Estimates for ideal, clean interfaces

| Formula | Functional | Remark | Work of separation W_sep [J/m^2] |
|---|---|---|---|
| P4/mmm MnIr(112) on Pm-3m Fe4N(110) | ML-predicted r²SCAN+rVV10 | - | 5.24 |
| film of Zr (10-10) [P6_3/mmc] on BAs (110) [F-43m] | ML-predicted r²SCAN+rVV10 | this method failed a lab check: work of separation | 2.93 |
| P63/mmc Nd(0001) on R-3m LiPb(11-20) | ML-predicted r²SCAN+rVV10 | - | 1.47 |
| film of Pd4S (100) [P-42_1c] on Pt2Ge (10-10) [P-62m] | ML-predicted r²SCAN+rVV10 | - | 3.28 |
| P63/mcm Ti5Si3(10-10) on Pm-3n Nb3Sn(100) | ML-predicted r²SCAN+rVV10 | - | 3.9 |
| P-6m2 WC(10-10) on Pbca ZnAs(001) | ML-predicted r²SCAN+rVV10 | this method failed a lab check: work of separation | 1.63 |
| R-3m NaTmS2(0001) on P-3m1 SrMg2As2(0001) | ML-predicted r²SCAN+rVV10 | - | 0.6 |
| Pm-3m TlCl(100) on Fm-3m HoN(100) | ML-predicted r²SCAN+rVV10 | - | 0.39 |